Estimates, from a fitted model

Columns: ML-estimated elastic stiffness c_11 [GPa]; ML-estimated formation enthalpy [eV/atom]; ML-estimated bulk modulus [gigapascals]
Re0.26W0.74B2 = 603 -0.37 350
MnSi2 [#139] = 327 -0.24 150
Al3In4As7 = 103 -0.42 67
Mn0.8Zn3.2 = 132 -0.08 80
Sr2TmHf2PO10 = 213 -3.56 130
Mg0.97Co0.03Al2O4 [#82] = 275 -3.38 200
Sr3Al2Si2.9Ge0.1O12 = 276 -3.42 160
CsFe5S8 = 56 -0.68 33
Ne0.4Cd0.6 = 62 -0.27 34
AsAlCu2 [#225] = 136 -0.20 100
LaRu4In12 = 153 -0.26 90
CoIr2 = 485 0.02 300
P3Au2N7 = 130 0.01 62
Co0.78Mn0.22 [#225] = 199 -0.10 160
HoCo2Si2C [#139] = 286 -0.58 170
NaCaF3 = 118 -3.72 57